Surrogate-model predictions

## CuAu-I ordered InGaAs2 [P-4m2], Lu on Ga's site next to Zn on Ga's site, an ordered alloy
ML-predicted hybrid DFT (HSE06) results
binding energy E_b (> 0 is attractive) for Fermi energy at mid-gap: 0 eV

## monoclinic ordered Hf0.5Zr0.5O2 [Pc], Li–C defect pair (LiHf–CO), an ordered alloy
ML-estimated hybrid DFT (HSE06) results
binding energy E_b (> 0 is attractive) for Fermi level at the host's own trapped hole's level: 2.77 eV

## gallium mononitride, Zr–Cu defect pair (ZrGa–CuGa)
ML-hybrid DFT (HSE06) results
binding energy E_b (> 0 is attractive) for Fermi energy at mid-gap: 0.96 eV

## magnesium monoxide, Zr–N defect pair (ZrMg–NO)
ML-hybrid DFT (HSE06) results
binding energy E_b (> 0 is attractive) for neutral pair from neutral constituents: 4.25 eV

## zinc-blende GaAs [F-43m], Se on As's site next to Zr on Ga's site
ML-predicted hybrid DFT (HSE06) results
binding energy E_b (> 0 is attractive) for (Se_As–Zr_Ga)[2+] formed from Se_As[+] + Zr_Ga[+]: -0.33 eV

## monoclinic indium gallium zinc oxide [P2/m], Sr–Se defect pair (SrZn–SeO), an ordered alloy
surrogate hybrid DFT (HSE06) results
binding energy E_b (> 0 is attractive) for (Se_O–Sr_Zn)[2+] formed from Se_O[2+] + Sr_Zn[0]: 0.41 eV

## 4H-SiC [P63mc], interstitial Cr next to interstitial Li
surrogate hybrid DFT (HSE06) results
binding energy E_b (> 0 is attractive) for (Cr_i–Li_i)[0] formed from Cr_i[-] + Li_i[+]: 1.33 eV

## cadmium(II) telluride, vacancy–Br defect pair (VTe–BrTe)
surrogate hybrid DFT (HSE06) results
binding energy E_b (> 0 is attractive) for Fermi energy at the conduction band edge: 0.28 eV

## monoclinic ZrO2 [P21/c], Ti on Zr's site next to interstitial Co
surrogate hybrid DFT (HSE06) results
binding energy E_b (> 0 is attractive) for neutral pair from neutral constituents: 0.9 eV

## monoclinic hafnium(IV) oxide, Ti–Se defect pair (TiHf–SeO)
estimated hybrid DFT (HSE06) results
binding energy E_b (> 0 is attractive) for neutral pair from neutral constituents: 0.75 eV

## corundum (aluminum(III) oxide), O–S defect pair (O_i–S_O)
ML-hybrid DFT (HSE06) results
binding energy E_b (> 0 is attractive) for (S_O–O_i)[0] formed from S_O[0] + O_i[0]: 0.92 eV

## bixbyite In2O3 [Ia-3], Ba on In's site next to Te on O's site
ML-predicted hybrid DFT (HSE06) results
binding energy E_b (> 0 is attractive) for (Ba_In–Te_O)[+] formed from Ba_In[-] + Te_O[2+]: 1.52 eV

## zircon-type hafnium(IV) silicate, Cd–B defect pair (CdHf–BHf)
ML-estimated hybrid DFT (HSE06) results
binding energy E_b (> 0 is attractive) for (B_Hf–Cd_Hf)[0] formed from B_Hf[0] + Cd_Hf[0]: 1.09 eV

## germanium, H–Cl defect pair (H_i–Cl_Ge)
ML-predicted hybrid DFT (HSE06) results
binding energy E_b (> 0 is attractive) for neutral pair from neutral constituents: 2.22 eV

## antiferrodistortive strontium titanium trioxide, vacancy–Mo defect pair (VTi–MoSr)
surrogate hybrid DFT (HSE06) results
binding energy E_b (> 0 is attractive) for (Mo_Sr–V_Ti)[2-] formed from Mo_Sr[2+] + V_Ti[4-]: 0.69 eV

## sinoite (disilicon dinitride oxide), vacancy–Sn defect pair (VO–SnSi)
estimated hybrid DFT (HSE06) results
binding energy E_b (> 0 is attractive) for Fermi energy at the conduction band edge: 0.97 eV